Estimates, from a fitted model

# ML-estimated enthalpy of formation [eV per atom]; ML-estimated volume per atom [Å³]
Sb<sub>3</sub>N<sub>5</sub>, 0.45 14.94
Na4MgPd2Cl10, -1.60 23.8
KLi<sub>3</sub>SO<sub>5</sub>, -2.23 11.95
InCu5, -0.03 13.28
tellurium dichloride (Pnma), -0.51 29.7
KNb<sub>2</sub>Si<sub>3</sub>CrO<sub>13</sub>, -2.88 13.61
NbTeBr3, -0.88 30.0
ZnCeC<sub>2</sub>O<sub>6</sub>F, -2.38 11.30
manganese disilicide, -0.28 12.21
WTeO<sub>6</sub>, -1.61 12.25
ZrCo<sub>3</sub> (P2<sub>1</sub>/m), -0.31 13.29
K2O3, -1.09 17.85
Ge<sub>3</sub>SO<sub>5</sub>, -1.69 15.58
Mg<sub>17</sub>Si<sub>12</sub>, -0.18 20.1
LaSn<sub>4</sub>, -0.49 27.6
PtC<sub>2</sub>, 0.34 11.32
KRb2GdCl6, -2.43 33.1
AsAu<sub>3</sub>CuF<sub>16</sub>, -1.49 14.61
Fe2NiS4, -0.53 15.65
NaAs<sub>2</sub>, -0.32 25.2
cobalt(III) selenide, -0.37 16.52
P<sub>7</sub>H<sub>5</sub> (P2<sub>1</sub>/c), 0.03 16.50
TaN<sub>0.564</sub>C<sub>0.376</sub>, -0.99 10.91